Surrogate-model predictions

surrogate r²SCAN+rVV10 predicts that fcc Al(111)/rhombohedral ZnSnF6(11-20) (remark: this method failed a lab check: work of separation) has a W_sep of 1.04 J m⁻². surrogate r²SCAN+rVV10 predicts that rhombohedral Sb(0001)/tetragonal BaTe2(100) (remark: this method failed a lab check: work of separation) has a W_sep of 0.42 J m⁻². surrogate r²SCAN+rVV10 gives rhombohedral AgScO2(0001)/trigonal SiO2(10-10) a W_sep of 1.54 J m⁻². surrogate r²SCAN+rVV10 predicts that tetragonal TiAl3(112)/L12 VRh3(110) has a W_sep of 4.4 J m⁻². surrogate r²SCAN+rVV10 gives P63/mmc CrSb(10-10) on Pnma NdScO3(100) (remark: this method failed a lab check: work of separation) a W_sep of 1.36 J m⁻². surrogate r²SCAN+rVV10 predicts that P63/mmc Ti3AlC2(0001) on Pm-3n Nb3Sn(110) has a W_sep of 3.8 J m⁻². surrogate r²SCAN+rVV10 gives hexagonal YB2(11-20)/trigonal Si3N4(10-10) (remark: this method failed a lab check: work of separation) a W_sep of 2.91 J m⁻². surrogate r²SCAN+rVV10 predicts that F-43m ZnSe(110) on R-3m KNdTe2(10-14) has a W_sep of 0.33 J m⁻². surrogate r²SCAN+rVV10 predicts that fcc Cu(100)/hexagonal Ti(10-10) has a W_sep of 4.02 J m⁻². surrogate r²SCAN+rVV10 gives cubic LaMg2(100)/cubic NaBr(110) (remark: this method failed a lab check: work of separation) a W_sep of 0.67 J m⁻². surrogate r²SCAN+rVV10 gives rhombohedral MoB2(10-14)/hexagonal Ru7B3(10-10) a W_sep of 4.11 J m⁻². surrogate r²SCAN+rVV10 gives orthorhombic Y4C5(010)/cubic Li2AgSb(110) (remark: this method failed a lab check: work of separation) a W_sep of 1.55 J m⁻². surrogate r²SCAN+rVV10 predicts that monoclinic CuAl(10-1)/orthorhombic TlAgTe(101) (remark: this method failed a lab check: work of separation) has a W_sep of 1.2 J m⁻². surrogate r²SCAN+rVV10 predicts that orthorhombic CaTiO3(001)/monoclinic Sr2B2O5(001) has a W_sep of 1.14 J m⁻². surrogate r²SCAN+rVV10 predicts that NiAl(110)/Zr-terminated CaZrO3(010) (remark: this method failed a lab check: a work of adhesion's change between two substrates) has a W_sep of 1.27 J m⁻². surrogate r²SCAN+rVV10 gives monoclinic TaS3(10-2)/fcc Co(111) a W_sep of 1.75 J m⁻². surrogate r²SCAN+rVV10 predicts that cubic V3Sn(100)/cubic RbI(110) (remark: this method failed a lab check: work of separation) has a W_sep of 0.55 J m⁻². surrogate r²SCAN+rVV10 predicts that tetragonal MnIr(112)/hexagonal Ti2AlC(0001) has a W_sep of 4.7 J m⁻². surrogate r²SCAN+rVV10 gives AlB2-type YSi2(10-11)/hexagonal MoTe2(0001) (remark: this method failed a lab check: work of separation) a W_sep of 0.42 J m⁻². surrogate r²SCAN+rVV10 gives orthorhombic ZrSi(010)/orthorhombic Sb2S3(100) (remark: this method failed a lab check: work of separation) a W_sep of 1.08 J m⁻². surrogate r²SCAN+rVV10 gives trigonal Sc2C(01-11)/trigonal Pr2O2Se(01-11) (remark: this method failed a lab check: work of separation) a W_sep of 1.54 J m⁻². surrogate r²SCAN+rVV10 predicts that Im-3m Fe(100) on P4/nmm ThOS(001) (remark: this method failed a lab check: work of separation) has a W_sep of 2.5 J m⁻². surrogate r²SCAN+rVV10 gives rhombohedral RbLuSe2(0001)/vacancy-ordered double perovskite Cs2ZrCl6(110) a W_sep of 0.22 J m⁻². surrogate r²SCAN+rVV10 gives tetragonal TaO2(110)/L21 Co2FeAl(100) a W_sep of 2.14 J m⁻². surrogate r²SCAN+rVV10 predicts that P63/mmc Mg(0001) on C2/c CaAl4O7(110) (remark: this method failed a lab check: work of separation) has a W_sep of 1.37 J m⁻². surrogate r²SCAN+rVV10 gives delafossite PtCoO2(01-12)/bcc Na(100) a W_sep of 1.38 J m⁻². surrogate r²SCAN+rVV10 predicts that antifluorite Mg2Si(111)/orthorhombic Sr2Nb2O7(010) has a W_sep of 1.02 J m⁻². surrogate r²SCAN+rVV10 predicts that hexagonal Ru(0001)/orthorhombic YFeO3(110) (remark: this method failed a lab check: work of separation) has a W_sep of 1.7 J m⁻². surrogate r²SCAN+rVV10 predicts that β-Mo2N(101)/tetragonal CdZnTe2(112) [zincblende (110)] (remark: this method failed a lab check: work of separation) has a W_sep of 2.27 J m⁻². surrogate r²SCAN+rVV10 gives cubic ZrRu(111)/orthorhombic Mo2C(010) a W_sep of 4.72 J m⁻². surrogate r²SCAN+rVV10 gives tetragonal CoPt(100)/cubic NaCl(110) (remark: this method failed a lab check: work of separation) a W_sep of 0.93 J m⁻². surrogate r²SCAN+rVV10 gives tetragonal PaAs2(001)/orthorhombic CuTe(001) a W_sep of 0.6 J m⁻².